Estimates for ideal, clean interfaces

ML-estimated r2SCAN+rVV10 gives wurtzite-type BeO(10−10) covered by Sr(111) (remark: this method failed a lab check: a work of adhesion's change between two substrates) a work of separation of 0.51 J/m². ML-estimated r2SCAN+rVV10 gives VH2(111) [Fm-3m]/TbHg(100) [Pm-3m] a work of separation of 2.5 J/m². ML-estimated r2SCAN+rVV10 predicts that Ru5Si3(010) [Pbam]/Si3Ge(112) [P-4m2] [diamond structure (110)] (remark: this method failed a lab check: work of separation) has a work of separation of 4.36 J/m². ML-estimated r2SCAN+rVV10 gives Pnnm CuSe2(010) on Fm-3m CaO(100) (remark: this method failed a lab check: work of separation) a work of separation of 0.41 J/m².